# Values estimated by a neural network for materials that may not exist (not simulated directly)

Formula	Functional	Remark	Estimated optical gap E_opt from Tauc extrapolation [eV]
melt-quenched amorphous GaGeAsSe (atomic ratio Ga:Ge:As:Se = 16:25:34:25)	ML-r²SCAN with HSE06's shift	a learned potential made the glass; this method failed a lab check	0.79
amorphous Ge58Nb42 oxide	ML-r²SCAN with HSE06's shift	a learned potential made the glass; this method failed a lab check	4.66
melt-quenched amorphous AgInS (atomic ratio Ag:In:S = 72:7:21)	ML-r²SCAN with HSE06's shift	a learned potential made the glass; this method failed a lab check	1.53
melt-quenched amorphous TaGeTe (atomic ratio Ta:Ge:Te = 14:29:57)	ML-r²SCAN with HSE06's shift	a learned potential made the glass; this method failed a lab check	0.79
melt-quenched amorphous Si–B–Ti–O (23.2 at.% Si, 8 at.% B, 3.5 at.% Ti and 65.3 at.% O)	ML-r²SCAN with HSE06's shift	a learned potential made the glass; this method failed a lab check	5.20
amorphous Te43Zr39Hf18 oxide	ML-r²SCAN with HSE06's shift	a learned potential made the glass; this method failed a lab check	3.95
amorphous Al77Si23 oxynitride with 23% N	ML-r²SCAN with HSE06's shift	a learned potential made the glass; this method failed a lab check	5.15
melt-quenched amorphous Y–Sr–O (30.9 at.% Y, 11.4 at.% Sr and 57.7 at.% O)	ML-r²SCAN with HSE06's shift	a learned potential made the glass; this method failed a lab check	4.82
melt-quenched amorphous Al–Si–Ta–Hf–O (20.5 at.% Al, 8.3 at.% Si, 4.3 at.% Ta, 2.9 at.% Hf and 64 at.% O)	ML-r²SCAN with HSE06's shift	a learned potential made the glass; this method failed a lab check	5.33
melt-quenched amorphous Si–Al–O–N (24.4 at.% Si, 13.2 at.% Al, 49.9 at.% O and 12.5 at.% N)	ML-r²SCAN with HSE06's shift	a learned potential made the glass; this method failed a lab check	5.80
melt-quenched amorphous HfInSbSe (atomic ratio Hf:In:Sb:Se = 31:7:8:54)	ML-r²SCAN with HSE06's shift	a learned potential made the glass; this method failed a lab check	1.89
melt-quenched amorphous InGaTeSe (atomic ratio In:Ga:Te:Se = 16:10:58:16)	ML-r²SCAN with HSE06's shift	a learned potential made the glass; this method failed a lab check	0.79